Surrogate-model predictions

We ran ML-estimated r²SCAN+rVV10 on Ca3SnO(110) [Pm-3m]/GaP(110) [F-43m] and found that its interface separation energy is 0.96 J/m^2.